Mg4O9Pt3Sm2Sn (P-1, no. 2) by ML-HSE06 → electronic contribution to the dielectric constant 6.43
CO4Si (I-4, no. 82) by ML-HSE06 → electronic contribution to the dielectric constant 2.31
B7C6Ca (Ama2, no. 40) by ML-HSE06 → electronic contribution to the dielectric constant 9.0
AlF6H8NaNp2 (Fm-3m, no. 225) by ML-HSE06 → electronic contribution to the dielectric constant 2.74